Learned estimates of DFT results

When Mg8Fe2Pt in P4/mmm is calculated with ML-DFT (r2SCAN), the RMS Fermi velocity is 4.21 ×10⁵ m/s.
We ran ML-r²SCAN+rVV10 on PtBa2GeO in P4/mmm, #123 and found that its RMS Fermi velocity is 6.27 ×10⁵ m/s.
When NaCr3Br2F6 in Amm2, #38 is calculated with ML-DFT (r2SCAN), the RMS Fermi velocity is 2.61 ×10⁵ m/s.
When Zn3Pt4Nb in P4/mmm, #123 is calculated with ML-DFT (r2SCAN), the RMS Fermi velocity is 7.81 ×10⁵ m/s.
When Ta4AgTe7 in P-3m1, #164 is calculated with ML-r²SCAN+rVV10, the RMS Fermi velocity is 3.15 ×10⁵ m/s.
We ran ML-DFT (r2SCAN) on Pt2IrMg4 in R-3m, #166 and found that its RMS Fermi velocity is 6.87 ×10⁵ m/s.
We ran ML-DFT (r2SCAN) on Al3Pd2Ba in Cmcm, #63 and found that its RMS Fermi velocity is 4.55 ×10⁵ m/s.
When Zr2Fe16Ge5Sb3 in C2/m is calculated with ML-DFT (r2SCAN), the RMS Fermi velocity is 2.59 ×10⁵ m/s.
When Ca3Ag2La2 in C2/m, #12 is calculated with ML-DFT (r2SCAN), the RMS Fermi velocity is 2.77 ×10⁵ m/s.
When Ga12Pt6Ba in R-3m, #166 is calculated with ML-DFT (r2SCAN), the RMS Fermi velocity is 4.22 ×10⁵ m/s.
When Mg4Ge3Al2 in C2/m, #12 is calculated with ML-DFT (r2SCAN), the RMS Fermi velocity is 7.38 ×10⁵ m/s.
We ran ML-DFT (r2SCAN) on PtIr7Ni2 in P-1, #2 and found that its RMS Fermi velocity is 3.01 ×10⁵ m/s.
When Ag4Cu9Zn3F32 in P3, #143 is calculated with ML-DFT (r2SCAN), the RMS Fermi velocity is 0.82 ×10⁵ m/s.
We ran ML-DFT (r2SCAN) on Pt4Ga2HfY2O in Pm, #6 and found that its RMS Fermi velocity is 4.30 ×10⁵ m/s.
We ran ML-DFT (r2SCAN) on Y2Pd9Pt in P4/mmm and found that its RMS Fermi velocity is 2.99 ×10⁵ m/s.
When AlGa4La5 in Pmmn, #59 is calculated with ML-DFT (r2SCAN), the RMS Fermi velocity is 3.51 ×10⁵ m/s.